Surrogate-model predictions

cubic BaSnO₃(110) with a monoclinic Cu₂GeS₃(010) overlayer by ML-estimated r²SCAN+rVV10 => work of separation W_sep 1.23 J/m2
cubic SrTe(100) with a hexagonal LaZn₅(0001) overlayer by ML-estimated r²SCAN+rVV10 (remark: this method failed a lab check: work of separation) => work of separation W_sep 0.86 J/m2
hexagonal InGaO₃(112̄0) with a L12 CuAu₃(100) overlayer by ML-estimated r²SCAN+rVV10 (remark: this method failed a lab check: work of separation) => work of separation W_sep 1.47 J/m2
Fd-3m LaPt2(111) on Fm-3m Rb2S(111) by ML-estimated r²SCAN+rVV10 (remark: this method failed a lab check: work of separation) => work of separation W_sep 1.03 J/m2
L12 NbIr₃(111) with a hexagonal Mo₂GaC(0001) overlayer by ML-estimated r²SCAN+rVV10 => work of separation W_sep 5.48 J/m2
bcc Ta(100) with a fcc Ni(100) overlayer by ML-estimated r²SCAN+rVV10 => work of separation W_sep 4.61 J/m2
Fddd RuGa2(111) on P63/mmc WSe2(0001) by ML-estimated r²SCAN+rVV10 => work of separation W_sep 0.45 J/m2
cubic YPt₃(110) with a CsCl-type HoHg(110) overlayer by ML-estimated r²SCAN+rVV10 => work of separation W_sep 3.87 J/m2
orthorhombic Rh₂O₃(100) with an orthorhombic IrGe(001) overlayer by ML-estimated r²SCAN+rVV10 (remark: this method failed a lab check: work of separation) => work of separation W_sep 2.2 J/m2
4H-CdBr₂(0001) [4H polytype] with a TiSi₂(001) (Fddd) overlayer by ML-estimated r²SCAN+rVV10 (remark: this method failed a lab check: work of separation) => work of separation W_sep 0.38 J/m2
I4/mcm Mo2B(211) on Fm-3m YP(100) by ML-estimated r²SCAN+rVV10 => work of separation W_sep 2.57 J/m2
cubic PbSe(110) with a tetragonal CdZnTe₂(112) [zincblende (110)] overlayer by ML-estimated r²SCAN+rVV10 => work of separation W_sep 0.73 J/m2
cubic Cs₂TeCl₆(111) with a cubic Nb₃Sn(111) overlayer by ML-estimated r²SCAN+rVV10 (remark: this method failed a lab check: work of separation) => work of separation W_sep 1.43 J/m2
C15 MgCu₂(100) with a cubic Nb₃Ge(110) overlayer by ML-estimated r²SCAN+rVV10 => work of separation W_sep 3.6 J/m2
Fm-3m NdTe(100) on Pm-3m Ti3InN(110) by ML-estimated r²SCAN+rVV10 => work of separation W_sep 2.13 J/m2
P63/mmc Cd(0001) on R-3c LaCuO3(10-14) by ML-estimated r²SCAN+rVV10 => work of separation W_sep 1.44 J/m2
α-MoB(001) with a tetragonal YB₄(001) overlayer by ML-estimated r²SCAN+rVV10 => work of separation W_sep 3.23 J/m2
anti-ThCr2Si2-type Gd₂BiO₂(103) with a cubic CoGa(110) overlayer by ML-estimated r²SCAN+rVV10 => work of separation W_sep 1.48 J/m2
anatase-type TiO₂(001)/Cu(001) interface by ML-estimated r²SCAN+rVV10 (remark: this method failed a lab check: a work of adhesion's change between two substrates) => work of separation W_sep 1.12 J/m2
rock-salt KF(100) with a hexagonal NbN(101̄0) overlayer by ML-estimated r²SCAN+rVV10 (remark: this method failed a lab check: work of separation) => work of separation W_sep 0.43 J/m2
R-3c PrAlO3(01-12) on I-4 ZnAl2Te4(100) by ML-estimated r²SCAN+rVV10 => work of separation W_sep 0.56 J/m2
YB₂(101̄1)/Al₃Sc(111) interface by ML-estimated r²SCAN+rVV10 (remark: this method has passed no lab check, and failed one on pairs that react) => work of separation W_sep 2.44 J/m2
tetragonal ZnF₂(100) with a tetragonal YPO₄(110) overlayer by ML-estimated r²SCAN+rVV10 => work of separation W_sep 1.91 J/m2
cubic SrTe(100) with a hexagonal TaSi₂(101̄1) overlayer by ML-estimated r²SCAN+rVV10 (remark: this method failed a lab check: work of separation) => work of separation W_sep 0.62 J/m2